Predictions of a model fitted to DFT for known or invented materials (not calculations)

ML-r2SCAN run on amorphous Mo65La35 oxide (remark: a learned potential made the glass) finished: static dielectric constant = 15.5
ML-r2SCAN run on glassy H13Hf3N8P76 (mass density 1.741 g cm⁻³) (remark: a learned potential made the glass) finished: static dielectric constant = 10.9
ML-r2SCAN run on glassy Ge7In10Se78Sn5 (remark: a learned potential made the glass) finished: static dielectric constant = 12.4
ML-r2SCAN run on glassy B0.6Zn0.26Al0.14O1.37 (remark: a learned potential made the glass) finished: static dielectric constant = 6.40
ML-r2SCAN run on glassy Si0.31N0.31C0.3H0.08 (mass density 2.905 g cm⁻³) (remark: a learned potential made the glass) finished: static dielectric constant = 9.8
ML-r2SCAN run on glassy Si0.81Ba0.19OxNy (N/(N+O) = 0.36) (remark: a learned potential made the glass) finished: static dielectric constant = 8.1
ML-r2SCAN run on amorphous Li51Sn30Ni19 oxide (remark: a learned potential made the glass) finished: static dielectric constant = 12.3
ML-r2SCAN run on glassy Te0.58Sr0.19Hf0.15Ta0.08O1.85 (remark: a learned potential made the glass) finished: static dielectric constant = 16.7
ML-r2SCAN run on glassy Sb0.7Se0.3 (remark: a learned potential made the glass) finished: static dielectric constant = 41.8
ML-r2SCAN run on amorphous Si79C21 at 2.505 g/cm³ (remark: a learned potential made the glass) finished: static dielectric constant = 18.1
ML-r2SCAN run on glassy Ta0.5In0.29Al0.21O2 (remark: a learned potential made the glass) finished: static dielectric constant = 15.5
ML-r2SCAN run on amorphous Ge23Se64S13 (remark: a learned potential made the glass) finished: static dielectric constant = 7.18
ML-r2SCAN run on amorphous La64Mg26Ti10 oxide (remark: a learned potential made the glass) finished: static dielectric constant = 23.1
ML-r2SCAN run on amorphous Al71Mg29 oxynitride with 9% N (remark: a learned potential made the glass) finished: static dielectric constant = 8.9
ML-r2SCAN run on amorphous Sn86Al7Hf7 oxide (remark: a learned potential made the glass) finished: static dielectric constant = 14.6
ML-r2SCAN run on glassy C0.5Si0.28H0.22 (mass density 2.651 g cm⁻³) (remark: a learned potential made the glass) finished: static dielectric constant = 10.1